A fitted model's guesses for materials that may not exist (not simulated directly).

Mg$_2$Pt$_3$Cu (Cmmm, orthorhombic)
functional: ML-r2SCAN meta-GGA
estimated E$_{gap}$: 0.00 eV